Surrogate-model predictions

{"compound": "B-terminated AlB₂(0001)–Ce(111) interface", "method": "ML-estimated r2SCAN+rVV10", "remark": "this method has passed no lab check, and failed one on pairs that react", "work of separation (WoS) [J m⁻²]": 3.95}
{"compound": "cubic YRh₂(111) grown on TaN(101̄0) (P6̄2m)", "method": "ML-estimated r2SCAN+rVV10", "work of interfacial separation [J m⁻²]": 4.24}
{"compound": "Pm-3m TbZn(111) on I41/amd ThCl4(100)", "method": "ML-estimated r2SCAN+rVV10", "remark": "this method failed a lab check: work of separation", "work of interfacial separation [J m⁻²]": 1.43}
{"compound": "W(110) (Im3̄m) grown on rhombohedral KNdS₂(101̄4)", "method": "ML-estimated r2SCAN+rVV10", "remark": "this method failed a lab check: work of separation", "work of interfacial separation [J m⁻²]": 1.34}
{"compound": "tetragonal Gd₂BiO₂(103) grown on orthorhombic AgCu₂PS₄(010)", "method": "ML-estimated r2SCAN+rVV10", "remark": "this method failed a lab check: work of separation", "work of interfacial separation [J m⁻²]": 0.78}
{"compound": "hexagonal ZrTe(101̄0) grown on cubic SrTl(110)", "method": "ML-estimated r2SCAN+rVV10", "work of interfacial separation [J m⁻²]": 1.02}
{"compound": "cubic YbHg(110) grown on orthorhombic Zn₂PN₃(100)", "method": "ML-estimated r2SCAN+rVV10", "remark": "this method failed a lab check: work of separation", "work of interfacial separation [J m⁻²]": 1.58}
{"compound": "hexagonal Re(0001) grown on trigonal ZrSe₂(0001)", "method": "ML-estimated r2SCAN+rVV10", "remark": "this method failed a lab check: work of separation", "work of interfacial separation [J m⁻²]": 1.35}